Estimated by a model fitted to DFT

{"compound": "polar orthorhombic hafnium(IV) oxide", "space_group": "#29", "system": "complex formed by a titanium-for-hafnium substitution and a lutetium-for-hafnium substitution (Ti_{Hf}–Lu_{Hf})", "method": "ML-predicted DFT-HSE06", "E_bind (positive if bound) for neutral defects [eV]": 0.24}